compound & symmetry & method & result \\
\hline
ordered InSe1.75S0.25 & I41/acd & ML-r2SCAN+rVV10 & specific isochoric heat capacity cv at T = 298 K 0.273 kJ/(kg K) \\
Zr10Sn7 & P-31m & ML-DFT-r2SCAN & N(EF) 0.545 per eV per atom \\
Sr2LiInAs6 & F222 & ML-r2SCAN+rVV10 & atomization energy per atom 3.37 eV atom⁻¹ \\
Hf8Cu & I4/mmm & ML-DFT-r2SCAN & average sound speed v_avg 1.95 km/s \\